Estimates for ideal, clean interfaces

| Formula | Theory | Remark | W_sep [J m⁻²] |
|---|---|---|---|
| α-MoGe2(001)/orthorhombic KAuO2(011) stack | estimated r²SCAN+rVV10 | this method failed a lab check: work of separation | 1.8 |
| orthorhombic CaAg(001)/orthorhombic BaZnF4(110) stack | estimated r²SCAN+rVV10 | this method failed a lab check: work of separation | 1.53 |